Q: What does ML-HSE06 with spin–orbit coupling give for the In0.25Al0.125Ga0.625As/GaSb0.375As0.625 heterojunction, (001) orientation, at the in-plane lattice constant of GaAs (remark: this method failed a lab check)?
A: The valence band discontinuity ΔEv (positive if higher in In0.25Al0.125Ga0.625As) is -0.5 eV.

Task: estimate the ML-r2SCAN+U, with HSE06's ε∞ result for triclinic HfTi2NbV4CrO15 [P-1].
Answer: static dielectric constant 23

Q: What does ML-r2SCAN+rVV10 with HSE06 band edges give for orthorhombic Ca3SiO(100) on cubic InP(100), coincidence cell 2?
A: The valence band discontinuity ΔEv (positive if higher in Ca3SiO) is 1.1 eV.

Q: What does ML-r2SCANh give for La16MnFe15O48 [P-1]?
A: The predicted band gap is 1.8 eV.

Task: estimate the ML-DD-r2SCANH with spin-orbit coupling result for monoclinic CdAl4As4S [Cc].
Answer: predicted band gap 2.6 eV

Task: estimate the ML-DFT (r2SCAN) result for Ti3MoFe2 [P4/mmm].
Answer: predicted band gap 0.0 eV

Task: estimate the ML-DFT (r2SCAN) result for the (001) surface plane of α-Pb2BiVO6.
Answer: ionization potential (IP) 5.6 eV

Q: What does ML-r2SCAN+rVV10 give for hexagonal BN(0001)/tetragonal AlInAs2(001) [zincblende (100)] (remark: this method failed a lab check)?
A: The W_sep is 0.3 J/m².